Properties predicted by machine learning for known or invented materials (not first-principles results)

When Hf3ScAl2 (No. 123) is calculated with ML-r2SCAN, the Re(ε) at 633 nm is -2.3.

When C24H30Ta6O6Cr2 (No. 62) is calculated with ML-r²SCAN+rVV10 shifted to the HSE06 gap, the double refraction at long wavelengths is 0.112.

We ran ML-r2SCAN on Y5Sc10Mn12Pd3 (No. 123) and found that its density of states at the Fermi level is 0.84 per eV per atom.

We ran ML-r2SCAN on YGeSbO6 (No. 102) and found that its elastic constant C66 is 191.3 GPa.